Estimated by a model fitted to DFT

{"formula": "CaF2", "sg": "Fm-3m", "case": "interstitial Sn diffusion, fluorite-type, charge +4", "xc": "estimated r2SCAN", "migration barrier [eV]": 2.8}